Values estimated by a neural network for possibly hypothetical materials:

We ran ML-r2SCAN meta-GGA on Ta3Mo8 (#12) and found that its abs. cross section per particle volume (small sphere in water, 400–700 nm) is 10 μm²/μm³.